Estimates only: a machine-learned model predicted what each named method would give, and no value below is a calculation or measurement. Some random noise has been added.

Based on ML-predicted HSE06, the interstitial binding energy (relative to the existing neutral cluster and a distant neutral interstitial, positive if bound) for a complex of one vacancy and one Si on adjoining lattice sites in α-germanium after capturing interstitial Ag is estimated at about 3.83 eV.
Turning to an extra Al atom between lattice sites trapped by a vacancy whose nearest neighbours include three Mg in diamond cubic elemental silicon (No. 227) (remark: all defects neutral), the ML-predicted HSE06 binding energy of the added interstitial amounts to 3.5 eV.
The cluster binding energy (isolated neutral vacancy and dopants minus the neutral cluster) obtained with ML-predicted HSE06 for a dopant-vacancy complex of composition In2BV in Si-I is 4.1 eV.
Method: ML-predicted HSE06; property: binding energy (positive if they attract) (between neutral defects); structure: substitutional P paired with substitutional Mg (PSi–MgSi) in diamond cubic Si (Fd-3m, #227); value: 2.6 eV.
The value we adopt for the ML-predicted HSE06 binding energy of the complex (positive if bound) for neutral pair from neutral constituents of Pd on Si's site next to Zr on Si's site in zinc-blende SiGe (F-43m, an ordered alloy) is 1.0 eV.
The ML-predicted HSE06 E_bind (neutral pair from neutral constituents, positive means attraction) for substitutional Mn on the Ge site adjacent to substitutional S on the Si site in zinc-blende SiGe (modeled as an ordered alloy) is about 2.2 eV.
With ML-predicted HSE06, the cumulative binding energy for a vacancy decorated with three Se and one P on adjacent substitutional sites in diamond-cubic Ge (Fd-3m) (remark: all defects neutral) is 8.1 eV.
In the case of the defect in Ge made by adding an extra Li atom between lattice sites to a vacancy with four Bi on neighbouring lattice sites, the interstitial binding energy (relative to the existing neutral cluster and a distant neutral interstitial, positive if bound) from ML-predicted HSE06 is about 1.12 eV.
Note that the ML-predicted HSE06 complex binding energy (neutral pair from neutral constituents, positive if bound) for Li on Ge's site next to interstitial Nb in diamond-cubic Ge (Fd-3m) is 2.6 eV.
With exchange and correlation described by ML-predicted HSE06, the attachment energy (one extra neutral interstitial joining a neutral cluster, positive if bound) for S at an interstitial site trapped by the vacancy-centred BeV cluster in diamond-cubic Ge is about 4.4 eV.
In the ML-predicted HSE06 description of the Zr-N pair (Zr_Ge–N_i) in zinc-blende Si0.5Ge0.5 (F-43m, no. 216, ordered alloy structure), the binding energy Eb for neutral pair from neutral constituents (> 0 is attractive) is 2.51 eV.
Note on interstitial Hf bound to a vacancy whose nearest neighbours include one Zn in diamond-cubic Ge (Fd-3m): interstitial trapping energy (energy before capture minus energy after, neutral charge states throughout) with ML-predicted HSE06 is about 3.3 eV.
